Approximate values from a learned model for possibly hypothetical materials (not first-principles results):

At the ML-HSE level, the (001) surface of Fr6K4W5S20 (C2/m) (from the bulk band edges) shows a valence band maximum below the vacuum level of 5.26 eV.

At the ML-r2SCAN+rVV10 level, the (010) surface of BiGaSn2O8 (Immm) (from the bulk band edges) shows a valence band maximum below the vacuum level of 8.04 eV.

According to ML-r²SCAN, a (0 0 1) slab of Ba$_{3}$Tb$_{2}$O$_{4}$(O$_{2}$)$_{2}$ (Cmce, no. 64) (from the bulk band edges) (remark: 4f levels left out) has a valence band maximum below the vacuum level of 3.57 eV.

According to ML-HSE, a (0 0 1) slab of Han purple (BaCuSi$_{2}$O$_{6}$) (I4/mmm, no. 139) (from the bulk band edges) has a valence band maximum below the vacuum level of 4.64 eV.

According to ML-HSE, a (1 1 0) slab of manganese indium chromium oxide (MnInCrO$_{4}$) (Imma, no. 74) (from the bulk band edges) has a valence band maximum below the vacuum level of 5.52 eV.

According to ML-HSE, a (0001) slab of bismuth gallium sulfide (Bi$_{4}$Ga$_{2}$S$_{9}$) (P$\bar{3}$c1, no. 165) (from the bulk band edges) has a valence band maximum below the vacuum level of 4.69 eV.

According to ML-r²SCAN, the (310) surface of BaSn2O5 (P212121) (from the bulk band edges) has a valence band maximum below the vacuum level of 6.50 eV.

At the ML-r2SCAN+rVV10 level, the (110) surface of SrS2 (I4/mcm) (from the bulk band edges) shows a valence band maximum below the vacuum level of 4.07 eV.

According to ML-r2SCAN+rVV10, a (1 1 1) slab of CaSc$_{2}$S$_{2}$Se$_{2}$ (P2/m, no. 10) (from the bulk band edges) has a valence band maximum below the vacuum level of 5.42 eV.

At the ML-HSE level, a (0 0 1) slab of rubidium strontium cadmium oxide (Rb$_{2}$SrCd$_{2}$O$_{4}$) (C2/m, no. 12) (from the bulk band edges) shows a valence band maximum below the vacuum level of 3.37 eV.

According to ML-r²SCAN, a (1 1 4) slab of titanium zirconium oxide (TiZrO$_{4}$) (I4$_{1}$/a, no. 88) (from the bulk band edges) has a valence band maximum below the vacuum level of 7.71 eV.

At the ML-HSE level, a (1 0 1) slab of mercury phosphide (HgP$_{2}$) (P4$_{3}$2$_{1}$2, no. 96) (from the bulk band edges) shows a valence band maximum below the vacuum level of 5.42 eV.